These calculated values have been blurred a little, so none is exact

* wurtzite BeO, substitutional lithium on the beryllium sublattice paired with a hydrogen atom at an interstitial site: approximate HSE06 0/-2 level relative to the VBM 6.04 eV
* c-In2O3, Zn substituting for In with the Ge_In substitutional defect as its nearest neighbour: approximate HSE06 binding energy (attraction positive) for Ge_In(+1) + Zn_In(0) → Ge_In–Zn_In(+1) 0.43 eV
* alpha-Al2O3 in R-3c, carbon atom occupying an aluminum site paired with a magnesium atom occupying an aluminum site: approximate HSE06 (remark: C_Al–Mg_Al(-6) can rearrange into a lower defect; C_Al–Mg_Al(-6) has rearranged away from the named sites; the host may rearrange around C_Al–Mg_Al(-6); some electrons of C_Al–Mg_Al(-6) may be the host's own; C_Al–Mg_Al(-6) may not be converged; the host may rearrange around C_Al(-3)) binding energy when E_F lies at the conduction band's bottom -0.35 eV
* Si in Fd-3m, diffusing Au interstitials [+1], diamond-cubic: approximate HSE06 migration barrier (in all three dimensions) 0.09 eV
* monoclinic ZrO2 in P21/c, niobium in place of one zirconium atom next to silicon replacing a zirconium atom: approximate HSE06 (remark: some electrons of Nb_Zr–Si_Zr(-2) may be the host's own) -1/-2 transition level relative to the CBM (downward) 0.32 eV
* InGaZnO4 in P2/m, single N atom replacing O paired with Al at a site normally held by Ga at nearest-neighbour distance, an ordered alloy: approximate HSE06 complex binding energy, Al_Ga(0) + N_O(-1) → Al_Ga–N_O(-1) -0.21 eV
* zinc-blende GaAs, In_Ga-V_Ga complex: approximate HSE06 (remark: In_Ga–v_Ga can rearrange into a lower defect) transition level above valence band (-2/-3) 0.44 eV
* HfO2 in Pca21, complex of Sc replacing a Hf atom and a Si_Hf substitution: approximate HSE06 charge-conserving binding energy for Sc_Hf(-1) + Si_Hf(-1) → Sc_Hf–Si_Hf(-2) 0.21 eV
* cubic Sc2O3 in Ia-3, F on O's site next to a vacancy of O: approximate HSE06 neutral binding energy 0.15 eV
* beta-Si3N4 in P63/m, Mg on Si's site next to Mg on Si's site: approximate HSE06 ε(-2/-3) − E_V 1.65 eV
* HfZrO4 in Pc, nearest-neighbor pair of Al on the Hf site and Al at a Hf site, an ordered alloy: approximate HSE06 (remark: the host may rearrange around Al_Hf–Al_Hf(0)) (0/-2) level measured from the valence band maximum 1.3 eV
* α-Ge, In atom occupying a Ge site next to S substituting for Ge: approximate HSE06 (remark: a level of In_Ge–S_Ge(-1) may be missing) binding energy associated with In_Ge(-1) + S_Ge(0) → In_Ge–S_Ge(-1) 0.68 eV